Properties predicted by machine learning (not simulated directly):

We ran ML-r2SCAN on Ge1 La11 Se12 Te1 (Cmce, No. 64) and found that its reflectance trough wavelength is 584 nm.